# Predictions of a model fitted to DFT for materials that may not exist (not first-principles results)

SrPb$_{2}$Sn$_{3}$Te$_{6}$ (C2/m, No. 12) by ML-r²SCAN+rVV10 => effective mass of a hole (m*$_{h}$) 0.193 m_e
LiZn$_{5}$CrNi$_{25}$O$_{32}$ (Ia-3, No. 206) by ML-r²SCAN+U => effective mass of a hole (m*$_{h}$) 4.1 m_e
La(SH)$_{3}$ (P6$_{3}$/m, No. 176) by ML-r²SCAN+rVV10 => effective mass of a hole (m*$_{h}$) 0.80 m_e
Ti3Si6PoRuO22 (C2/c) by ML-r²SCAN => effective mass of a hole (m*$_{h}$) 11.9 m_e